Predictions of a model fitted to DFT for materials that may not exist (not first-principles results).

At the ML-r2SCAN level, amorphous Co-Ni-P (30 at.% Ni and 12 at.% P, balance Co) (remark: a learned potential made the glass) shows an energy of formation ΔEf of -0.03 eV/atom. According to ML-r2SCAN, La2Sc3Mg2 (C2/m, no. 12) has a bulk modulus of 38.9 GPa.